None of the values below was calculated or measured; each is a machine-learned estimate of what the named method would yield. Some random noise has been added.

In the ML-r2SCAN+rVV10 description of Ir(001) on ruthenium diboride-type RuB2(110) with an amount of O equivalent to 2/3 ML trapped beneath the film (remark: this method has passed no lab check, and failed one on pairs that react), the relaxed work of separation is 1.3 J/m2.
Evaluating the dopant segregation energy (best interface site relative to the semiconductor interior, negative if the interface is preferred) for the In-on-Si substitution at an interface site in the Au2Ga/Si(110) stack (remark: an idealized interface) with ML-r2SCAN gives -0.8 eV.
Density functional theory with ML-HSE06 puts the defect-pair binding energy for one H atom in an interstitial position paired with the Ba-on-Si substitution at nearest-neighbour distance in SiGe, ordered as zinc blende (the real alloy is random) (remark: all defects neutral) at 2.4 eV.
Using ML-HSE06, we find that the binding energy (drop in energy from two distant neutral defects to one neutral pair) for the nearest-neighbour configuration of the C_Ge substitutional defect and the Sc interstitial in rutile GeO2 is about 3.9 eV.
Evaluating the neutral complex binding energy for Co on a host lattice site in the first coordination shell of Ga substituting for Ge in Ge with ML-HSE06 gives about 0.5 eV.
In the case of the 1NN complex of Pt on the Ge sublattice with one In atom in place of a host Ge atom in SiGe (F-43m), the pair dissociation energy (energy needed to split the neutral pair into isolated neutral defects) from ML-HSE06 is 0.3 eV.
Note on the nearest-neighbour configuration of the F_i defect and P on the Hf sublattice in HfO2 (P21/c): binding energy (separated minus paired, all defects neutral) with ML-HSE06 is 4.4 eV.
Our ML-HSE06 estimate of the binding energy (energy released when two neutral defects form a neutral pair) for the 1NN complex of Si substituting for N with the P-on-N substitution in cubic BN is 1.3 eV.
For an overlayer of CoAl(110) on V-ended VB2(0001) (aluminium diboride structure) with 14.2 atoms of Cr per square nanometre at the buried interface (remark: this method has passed no lab check, and failed one on pairs that react), the ML-r2SCAN+rVV10 relaxed separation work (lower of the values for leaving the impurity on the film or on the substrate) is 4.9 J/m².
Property: film-substrate work of separation (including relaxation, with the impurity remaining on the surface where it is more stable); system: an interface holding 5.7 atoms/nm² of C between Rh(111) and α-cristobalite-type SiO2(111) (remark: not checked against measurements); ML-r2SCAN value: about 0.4 J/m².
Within ML-r2SCAN+rVV10, the interfacial work of separation for a film of Ni(111) on zircon-type ZrSiO4(101) with 3/4 ML of S at the interface (remark: this method failed a lab check: a work of adhesion's change between two substrates) comes to 0.48 J/m².
With exchange and correlation described by ML-r2SCAN+rVV10, the work of separation after relaxation for NiAl(110)/NiSi(111) (MnP structure) with F at 7.0 atoms per nm² between film and substrate (remark: this method has passed no lab check, and failed one on pairs that react) is 1.08 J/m².
Note on the Ag/Si(110) heterointerface hosting Cu at an interstitial site (remark: an idealized interface): interfacial segregation energy with ML-r2SCAN is -1.0 eV.
The entry for Ba(110) on MgO(001) (rock salt structure) with 1.67 ML of F between them (remark: not checked against measurements) records the ML-r2SCAN relaxed film-substrate work of separation as 0.52 J/m2.
Within the ML-r2SCAN approximation, the separation energy per unit area (after relaxation, impurity kept on the side that minimizes the energy) for a layer of Pt3Sn(111) on a substrate of fluorite-type CaF2(111) with 0.42 ML of H sandwiched between them (remark: not checked against measurements) takes the value 0.03 J/m2.
In this work, the neutral-pair binding energy for a single Pd atom replacing Si next to a single Mo atom replacing Si in Si (Fd-3m) at the ML-HSE06 level is 0.9 eV.
